# Values estimated by a neural network for real and hypothetical materials (not calculations)

glassy molybdenum-titanium-aluminum (56 at.% Mo, 31 at.% Ti and 13 at.% Al) by ML-DFT (r2SCAN) (remark: a learned potential made the glass) → E_form 0.08 eV per atom
SiB0.525N0.115 glass (ρ = 2.800 g/cm³) by ML-r2SCAN+rVV10 (remark: a learned potential made the glass) → E_form 0.19 eV per atom
Si-La-Y-O glass (cation ratio Si:La:Y = 47:40:13) by ML-r2SCAN+rVV10 (remark: a learned potential made the glass) → E_form -3.46 eV per atom
Al18.5Ge12.1Si7.2O54.1N8.1 glass by ML-r2SCAN+rVV10 (remark: a learned potential made the glass) → E_form -2.39 eV per atom
amorphous Si50Al28B22 oxynitride with 22% N by ML-r2SCAN+rVV10 (remark: a learned potential made the glass) → E_form -2.45 eV per atom
amorphous In57Ge20Sn12La11 oxide by ML-r2SCAN+rVV10 (remark: a learned potential made the glass) → E_form -1.99 eV per atom
Zr-doped Al2O3 glass (4 cation % Zr) by ML-r2SCAN+rVV10 (remark: a learned potential made the glass) → E_form -3.24 eV per atom
Nb-Si-La-O glass (cation ratio Nb:Si:La = 49:41:10) by ML-r2SCAN+rVV10 (remark: a learned potential made the glass) → E_form -2.99 eV per atom
glassy tungsten-copper-aluminum (56 at.% W, 39 at.% Cu and 5 at.% Al) by ML-DFT (r2SCAN) (remark: a learned potential made the glass) → E_form 0.38 eV per atom
germanium-antimony-selenium glass (25 at.% Ge, 41 at.% Sb and 34 at.% Se) by ML-r2SCAN+rVV10 (remark: a learned potential made the glass) → E_form -0.02 eV per atom
Ge0.212C0.788:H glass (15 at.% H, ρ = 2.339 g/cm³) by ML-r2SCAN+rVV10 (remark: a learned potential made the glass) → E_form 0.44 eV per atom
Lu-Hf-O glass (cation ratio Lu:Hf = 54:46) by ML-r2SCAN+rVV10 (remark: a learned potential made the glass) → E_form -3.75 eV per atom
silver-indium-selenium glass (20 at.% Ag, 16 at.% In and 64 at.% Se) by ML-r2SCAN+rVV10 (remark: a learned potential made the glass) → E_form -0.19 eV per atom
Si:H glass (27 at.% H, ρ = 2.246 g/cm³) by ML-r2SCAN+rVV10 (remark: a learned potential made the glass) → E_form 0.24 eV per atom
Al-Nb-Ti-O glass (cation ratio Al:Nb:Ti = 56:41:3) by ML-r2SCAN+rVV10 (remark: a learned potential made the glass) → E_form -3.03 eV per atom
Si-Na-Mg-O glass (cation ratio Si:Na:Mg = 74:15:11) by ML-r2SCAN+rVV10 (remark: a learned potential made the glass) → E_form -2.91 eV per atom
glassy cobalt-gold-zirconium-boron (53 at.% Co, 26 at.% Au, 9 at.% Zr and 12 at.% B) by ML-DFT (r2SCAN) (remark: a learned potential made the glass) → E_form 0.00 eV per atom
Si-B-Al-O glass (cation ratio Si:B:Al = 56:32:12) by ML-r2SCAN+rVV10 (remark: a learned potential made the glass) → E_form -2.85 eV per atom
germanium-arsenic-selenium glass (13 at.% Ge, 23 at.% As and 64 at.% Se) by ML-r2SCAN+rVV10 (remark: a learned potential made the glass) → E_form -0.10 eV per atom
amorphous Si44Al31Hf25 oxide by ML-r2SCAN+rVV10 (remark: a learned potential made the glass) → E_form -3.20 eV per atom
glassy cobalt-tungsten-boron (59 at.% Co, 10 at.% W and 31 at.% B) by ML-DFT (r2SCAN) (remark: a learned potential made the glass) → E_form 0.01 eV per atom
amorphous Fe68B18Cr14 by ML-DFT (r2SCAN) (remark: a learned potential made the glass) → E_form 0.12 eV per atom
amorphous Ta53La25Ti12B10 oxide by ML-r2SCAN+rVV10 (remark: a learned potential made the glass) → E_form -3.24 eV per atom
P/Al-doped SiO2 glass (19 cation % P and 5 cation % Al) by ML-r2SCAN+rVV10 (remark: a learned potential made the glass) → E_form -2.83 eV per atom